Machine-learning estimates, not calculations

ML-estimated r²SCAN+rVV10 run on Pmmn CuTe(001) on I-42m Cu2CdSnS4(001) (remark: this method failed a lab check: work of separation) finished: work of separation = 0.3 J m⁻²
ML-estimated r²SCAN+rVV10 run on P-6m2 MoP(10-10) on Pm-3m CsPbCl3(100) (remark: this method failed a lab check: work of separation) finished: work of separation = 0.5 J m⁻²
ML-estimated r²SCAN+rVV10 run on cubic CrN(100) with a cubic NiAl(110) overlayer (remark: this method failed a lab check: work of separation) finished: work of separation = 1.7 J m⁻²
ML-estimated r²SCAN+rVV10 run on Fm-3m Na2Te(110) on Pnnm RuSb2(110) finished: work of separation = 0.5 J m⁻²